Read every value below as a machine-learned estimate of what the stated method would give, not as a calculation or measurement. Some random noise has been added.

For a S-on-O substitution paired with a vanadium-on-Y substitution in cubic yttrium sesquioxide, the pairing energy for neutral pair from neutral constituents (> 0 is attractive) at the estimated HSE06 level of theory is 0.8 eV.
With the estimated HSE06 functional, the association energy for neutral defects (isolated defects minus complex) for a defect pair of Ga-site Mo and O in an interstitial position in CuAu-type In$_{0.5}$Ga$_{0.5}$As (an ordered alloy) works out to about 1.3 eV.
We report the estimated r2SCAN separation energy per unit area (after relaxation, impurity kept on the side that minimizes the energy) for the W(110)/ZrO2(110) (polar orthorhombic hafnia structure) interface with 3/4 ML of fluorine (remark: not checked against measurements) as about 0.8 J m⁻².
Within the estimated HSE06 approximation, the binding energy (positive if they attract) (between neutral defects) for the vacancy-Li pair (VSc–LiSc) in C-type O3Sc2 takes the value -0.75 eV.
Q: What is the estimated r2SCAN solute segregation energy (energy with the dopant at its preferred interface site less that with it in the semiconductor) for a single hafnium interstitial at the interface of Si(001) with an overlayer of a-B0.9Hf0.1O1.55 (remark: an idealized interface; a learned potential made the glass)? A: -1.21 eV.
Estimated r2SCAN puts the relaxed work of separation for the Bi(0001)/GaN(10-10) (wurtzite type) interface after the addition of an amount of sulfur equivalent to 2.29 ML (remark: not checked against measurements) at 0.3 J m⁻².
Here the sequential binding energy (energy with which the preformed neutral cluster holds one further neutral interstitial) for an interstitial carbon atom bound to the In4V cluster in Si is given by estimated HSE06 as 1.8 eV.
System: Ni(001) on Ga2O3(010) (β-gallia structure) with 1.4e15 atoms/cm² of carbon trapped beneath the film (remark: not checked against measurements); functional: estimated r2SCAN; relaxed work of adhesion: 1.1 J m⁻².
Next is Sc at an interstitial site complexed with Cu incorporated on the Cd sublattice in cubic cadmium telluride, where estimated HSE06 puts the association energy for neutral pair from neutral constituents (energy released on pairing) at 2.0 eV.
The table lists the estimated r2SCAN+rVV10 relaxed separation work for B-terminated Mo2B(001) (CuAl2 type) covered first with oxygen impurities at 3.3e14 cm⁻² and then with W(110) (remark: this method has passed no lab check, and failed one on pairs that react) as 3.7 J m⁻².
In the case of zinc occupying one Si site at the buried interface of Ta5B6 (relaxed from COD 1511648)-covered Si(110) (remark: an idealized interface), the segregation energy (dopant energy at the best interface site minus that inside the semiconductor) from estimated r2SCAN is -1.6 eV.
The estimated HSE06 value of the binding energy (positive if they attract) (between neutral defects) for Br on O's site next to interstitial H in rhombohedral LaAlO3 (R-3c) is about 0.32 eV.
